Rough figures, taken from calculations and perturbed at random

approximate HSE06 hybrid DFT gives Ge on Y's site next to interstitial H in cubic Y2O3 (Ia-3) a pairing energy for neutral pair from neutral constituents (positive means attraction) of 3.41 eV. approximate HSE06 hybrid DFT gives the Be–In complex (Be_Ga–In_Ga) in GaN a pairing energy for Be_Ga^{0} + In_Ga^{0} → (Be_Ga-In_Ga)^{0} (positive means attraction) of 0.24 eV. approximate HSE06 hybrid DFT predicts that the F–vacancy complex (F_O–V_O) in rutile (TiO2) (remark: sensitive to the host's soft mode) has a (1+/0) thermodynamic transition level below the conduction band edge of 0.17 eV. approximate HSE06 hybrid DFT gives Lu on Hf's site next to Si on Hf's site in monoclinic HfO2 (P21/c) (remark: the host may rearrange around Lu_Hf–Si_Hf(+1)) a (1+/0) thermodynamic transition level below the conduction band edge of 5.02 eV. approximate HSE06 hybrid DFT predicts that the Sn–O complex (Sn_Ga–O_i) in InGaZnO4 (P2/m, #10) (ordered alloy) has a pairing energy for neutral pair from neutral constituents (positive means attraction) of 0.41 eV. approximate HSE06 hybrid DFT gives the C–Ca complex (C_O–Ca_Zr) in baddeleyite (ZrO2) a (2-/4-) thermodynamic transition level below the conduction band edge of 1.36 eV. approximate r2SCAN meta-GGA predicts that H migration by the interstitial mechanism in SiC (P63mc) (4H, charge +1) has a migration energy for two-dimensional diffusion in the (0 0 1) plane of 0.08 eV. approximate HSE06 hybrid DFT gives the Be–Mg complex (Be_B–Mg_B) in hexagonal BN (remark: Be_B–Mg_B(0) has rearranged away from the named sites; Be_B–Mg_B(-1) has rearranged away from the named sites) a (0/1-) thermodynamic transition level above the valence band edge of 2.17 eV.